compound & symmetry & case & method & remark & (1+/0) charge transition level above the VBM [eV] \\
\hline
niobium pentoxide (Nb₂O₅) & C2/m, no. 12 & H interstitial (Hᵢ) & ML-HSE06 & further charges may be stable & 3.5 \\
inverse spinel zinc orthostannate & P4₁22, no. 91 & H interstitial (Hᵢ) & ML-HSE06 & further charges may be stable & 3.3 \\
SnBe₂SiAs₄ & I4̄, no. 82 & Al dopant on a Be site (Al_Be) & ML-r²SCAN with HSE06 band edges & further charges may be stable & 1.3 \\
ordered Hg₀.₂₅Cd₀.₇₅S & Pmn2₁, no. 31 & interstitial Cd (Cdᵢ) & ML-r²SCAN+rVV10 with HSE06 band edges & further charges may be stable & 1.7 \\
LaPS₄ & I4₁/acd, no. 142 & Zr dopant on a La site (Zr_La) & ML-r²SCAN+rVV10 with HSE06 band edges & further charges may be stable & 2.4 \\
Cu2MgSiSe2S2 & Fmm2 & Nb on Si's site & ML-HSE06 & further charges may be stable & 0.8 \\
Li₇O₂Cl₃ & I4/mmm, no. 139 & S dopant on a Cl site (S_Cl) & ML-DD-RSH-CAM & further charges may be stable & 2.2 \\
V₂Bi₄O₁₁ & P1̄, no. 2 & Mo dopant on a vanadium site (Mo_V) & ML-HSE06 & further charges may be stable & 2.5 \\